ML estimates for known or invented materials.

Formula	Symmetry	System	Method	Remark	Result
Pd(111) on top of Mo2N(101) (anti-anatase type)	-	-	ML-r2SCAN+rVV10	this method failed a lab check	work of separation 3.55 J m⁻²
Gd2W2O9	#63	(023) facet, from the bulk band edges	ML-r²SCAN	-	ionization potential (IP) 7.40 eV
amorphous Hf92C8 oxynitride with 49% N	-	-	ML-r2SCAN+rVV10	a learned potential made the glass	density 9.79 g/cm^3
ZnScGaO4	#10	-	ML-HSE06 with spin-orbit coupling where it matters, over all directions	-	effective mass of electrons 0.36 m0